These calculated values have been blurred a little, so none is exact.

For the (2+/+) thermodynamic transition level above the valence band edge of a complex of a W atom occupying an In lattice site and an interstitial H atom in IGZO (P2/m, alloy in an ordered configuration) (remark: at or just beyond a band edge in HSE06), approximate HSE06 hybrid DFT yields about 3.26 eV.
Next is a complex of an In atom occupying a Ga lattice site and an interstitial F atom in gallium nitride (remark: In_Ga–F_i(+1) is lower with its parts further apart; In_Ga–F_i can rearrange into a lower defect; the host may rearrange around In_Ga–F_i(+1)), where approximate HSE06 hybrid DFT puts the metastable (+/0) thermodynamic transition level below the conduction band edge at 2.8 eV.
The short answer is that the approximate r2SCAN meta-GGA segregation energy from bulk Si0.25Ge0.75 for Se substituting for Ge or Si at the interface of Ge grown on Si0.25Ge0.75(001) (0.79×10¹⁴ cm⁻²) (remark: the alloy is an ordered stand-in) is -0.05 eV.
Modelling monolayer BiOCl/TiC(100) with approximate r2SCAN+rVV10, one finds that the work of adhesion W_adh for rigid separation is about 0.51 J m⁻².
In the approximate HSE06 hybrid DFT description of Ge migration by the interstitial mechanism in Sc2O3 (Ia-3, bixbyite, charge 0), the energy barrier for three-dimensional migration is about 1.6 eV.
What does approximate r2SCAN meta-GGA give for the lowest calculated energy vs. the NN pair (charge -2, separation 4.56 Å) of Ge on Zr's site next to Mg on Zr's site in monoclinic ZrO2 (P21/c)? about 0.21 eV.
